Estimated by a model fitted to DFT

Within ML-estimated HSE06, As in place of one O atom next to a H_i interstitial in monoclinic HfO2 (remark: shallow levels aren't counted) is found to have a ε(+8/+6) above the valence band maximum of 0.63 eV.